A fitted model's guesses for materials that may not exist (not simulated directly):

crystal; symmetry; case; functional; remark; result
EuSi₃Pd₄; Pmm2; -; ML-DFT (r2SCAN); -; plasma frequency ω_p 3.55 eV
film of KN₃(112) (I4/mcm) on La(100) (Fm-3m), lattice match 2; -; -; ML-r²SCAN+rVV10; this method failed a lab check; interfacial work of separation 0.95 J m-2
La₂Co₂Ga; Immm; -; ML-DFT (r2SCAN); -; B_0 65 GPa
distrontium cuprate; Imm2; -; ML-PBEsol+U; -; ε_∞ 6.05
Hf₅O₉S; P2₁/c; -; ML-r²SCAN0; -; ε(0) 17.7
Ni₂ZrBi; P6₃/mmc; paired Ni-on-Bi and Bi-on-Ni antisites, charge: 0; ML-DFT (r2SCAN); -; antisite pair formation energy (nearby sites) 3.06 eV
CdSb-type zinc monoarsenide; -; C incorporated on the As sublattice; ML-DD-RSH-CAM; further charges may be stable; trap level E_t − E_v (0/1-) 0.00 eV
Ti(O₂)₂F₂; Pca2₁; -; ML-hybrid DFT (HSE06); -; ε_∞ 2.60
P63/mmc MnBi(10-10) on P63mc GaN(11-20), fit 2; -; -; ML-r²SCAN+rVV10 with HSE06 band edges; this method failed a lab check; n-SBH 0.96 eV
MgTi₂NiO₆(10-11) slab; P-3; -; ML-DFT (r2SCAN); -; surface energy γ 1.19 J m-2
film of Ti₂AlC(0001) (P6₃/mmc) on SrF₂(111) (Fm-3m); -; -; ML-r²SCAN+rVV10; this method failed a lab check; interfacial work of separation 0.97 J m-2
ordered BeTe₀.₇₅Se₀.₂₅; P-4m2; Li incorporated on the Be sublattice; ML-hybrid DFT (HSE06); further charges may be stable; trap level E_t − E_v (0/1-) 0.07 eV